InNSc₂ [P6₃/mmc] was studied in ML-DFT-r2SCAN, where its ε′(633 nm) equals 0.5.
Ag₃LaSi [Cmcm] was studied in ML-DFT-r2SCAN, where its ε′(633 nm) equals -5.3.
B₂GaMo₂Ru₅ [P4/mbm] was studied in ML-DFT-r2SCAN, where its ε′(633 nm) equals 10.3.
Within ML-DFT-r2SCAN, Fe₃GeIn₁₂Mn₆Rh₂Sr₆ [Pmmn] is found to have an ε′(633 nm) of -3.1.
Within ML-r2SCAN+rVV10, Po₂SbTl [P6₃/mmc] is found to have an ε′(633 nm) of -3.6.
HfMgRhRu [F-43m] was studied in ML-DFT-r2SCAN, where its ε′(633 nm) equals -1.9.
InKPd₂ [P2₁2₁2₁] was studied in ML-DFT-r2SCAN, where its ε′(633 nm) equals -3.4.
Within ML-DFT-r2SCAN, CaGa₂Pd₇ [I4/mmm] is found to have an ε′(633 nm) of -2.3.
Within ML-DFT-r2SCAN, MnPdRh₂ [Imma] is found to have an ε′(633 nm) of -16.9.
Within ML-DFT-r2SCAN, B₂Os [Pmmn] is found to have an ε′(633 nm) of 10.8.
Within ML-DFT-r2SCAN, CV₃Zr [Pnma] is found to have an ε′(633 nm) of 1.9.
Within ML-r2SCAN+rVV10, TeY [Fm-3m] is found to have an ε′(633 nm) of -2.6.
CGe₆Se₂Te₃ [C2/m] was studied in ML-r2SCAN+rVV10, where its ε′(633 nm) equals -2.5.
Within ML-DFT-r2SCAN, GeIrLa [I4₁md] is found to have an ε′(633 nm) of 2.7.
Within ML-DFT-r2SCAN, Ga₆Ir₂Sr₆V [P2₁/m] is found to have an ε′(633 nm) of -1.7.
Within ML-DFT-r2SCAN, Ba₄HfNb₉S₁₈ [P4/mmm] is found to have an ε′(633 nm) of 10.3.
Within ML-DFT-r2SCAN, AlScTh [P4mm] is found to have an ε′(633 nm) of -8.3.
Within ML-r2SCAN+rVV10, Mn₇RbSbTe₁₂ [P-4m2] is found to have an ε′(633 nm) of 7.1.
AgPt₅Sb [P4/mmm] was studied in ML-DFT-r2SCAN, where its ε′(633 nm) equals -11.2.
Within ML-DFT-r2SCAN, Ag₅AuGa₄ [Cmcm] is found to have an ε′(633 nm) of -21.9.
Within ML-r2SCAN+rVV10, InO₈Pt₃ [Pmmm] is found to have an ε′(633 nm) of 7.9.
AgIn₂Mg₆ [C2/m] was studied in ML-DFT-r2SCAN, where its ε′(633 nm) equals -31.1.
Within ML-DFT-r2SCAN, NiPtP [Pmn21] is found to have an ε′(633 nm) of 2.1.
Within ML-DFT-r2SCAN, Al4CoC [P4/mcc] is found to have an ε′(633 nm) of 4.7.
Within ML-DFT-r2SCAN, AlAs₃Hf₂ [P-4m2] is found to have an ε′(633 nm) of 6.9.
Within ML-DFT-r2SCAN, Ni₃Ru₅ [R3] is found to have an ε′(633 nm) of -19.7.
La2Y2Mg4FeNi9 [Cmcm] was studied in ML-DFT-r2SCAN, where its ε′(633 nm) equals -6.0.
Within ML-DFT-r2SCAN, Ca₃Ga₉Pt₂ [Immm] is found to have an ε′(633 nm) of -2.4.
Cr₆In₁₁Pd₃Zr₂ [Immm] was studied in ML-DFT-r2SCAN, where its ε′(633 nm) equals 1.8.
AlReTiVW₄ [Pmm2] was studied in ML-DFT-r2SCAN, where its ε′(633 nm) equals 3.4.
Within ML-DFT-r2SCAN, CaPd₉Zr₂ [P4/mmm] is found to have an ε′(633 nm) of 20.9.
Au₆MnZn [Fm-3m] was studied in ML-DFT-r2SCAN, where its ε′(633 nm) equals -11.1.